Machine-learning estimates, not calculations

We ran ML-predicted r²SCAN+rVV10 on a NbAu2(10-10)/PbS(110) junction (remark: this method failed a lab check: work of separation) and found that its work of separation is 2.1 J/m².
We ran ML-predicted r²SCAN+rVV10 on a NaCl(100)/cubic GeTe(100) junction and found that its work of separation is 0.2 J/m².
When a Nb3Ge(110)/SrZrN2(10-14) junction is calculated with ML-predicted r²SCAN+rVV10 (remark: this method failed a lab check: work of separation), the work of separation is 2.1 J/m².
When an YNi2(100)/Ru5Si3(010) junction is calculated with ML-predicted r²SCAN+rVV10, the work of separation is 3.8 J/m².
When Fm-3m ZrC(100) on Fd-3m HfMo2(100) is calculated with ML-predicted r²SCAN+rVV10, the work of separation is 3.6 J/m².
We ran ML-predicted r²SCAN+rVV10 on a TbMg(110)/Zr(0001) junction and found that its work of separation is 2.3 J/m².
When a Cd(10-10)/ZnCN2(100) junction is calculated with ML-predicted r²SCAN+rVV10 (remark: this method failed a lab check: work of separation), the work of separation is 0.4 J/m².
When a FeSn(10-10)/FeAs2(001) junction is calculated with ML-predicted r²SCAN+rVV10 (remark: this method failed a lab check: work of separation), the work of separation is 1.9 J/m².
We ran ML-predicted r²SCAN+rVV10 on Fm-3m BaSe(100) on Fm-3m GeTe(100) and found that its work of separation is 0.4 J/m².
When a Ni3P(110)/BeS(100) junction is calculated with ML-predicted r²SCAN+rVV10 (remark: this method failed a lab check: work of separation), the work of separation is 1.1 J/m².
We ran ML-predicted r²SCAN+rVV10 on a cubic TaN(100)/FePt(001) junction and found that its work of separation is 3.5 J/m².
We ran ML-predicted r²SCAN+rVV10 on an YbHg(111)/Cu(110) junction and found that its work of separation is 2.4 J/m².
We ran ML-predicted r²SCAN+rVV10 on F-43m BeTe(100) on F-43m GaAs(100) and found that its work of separation is 1.5 J/m².
We ran ML-predicted r²SCAN+rVV10 on P63/mmc Co(0001) on Pm-3m TbHg(100) and found that its work of separation is 3.5 J/m².
When a Cu2SiSe3(010)/RbNdS2(10-11) junction is calculated with ML-predicted r²SCAN+rVV10, the work of separation is 0.4 J/m².
We ran ML-predicted r²SCAN+rVV10 on Imm2 Cu2GeTe3(010) on Pnma GeS(001) (remark: this method failed a lab check: work of separation) and found that its work of separation is 0.3 J/m².